compound	space group	theory	E_vac − EF [eV]
CeFeSi (001)	P4/nmm, no. 129	ML-DFT-r2SCAN	2.11